Surrogate-model predictions

{"compound": "β-silicon nitride-structured Si₃N₄ (10−10)/Sc (0001) interface", "method": "ML-estimated r²SCAN+rVV10", "remark": "this method failed its lab check", "ideal work of separation [J/m^2]": 3.1}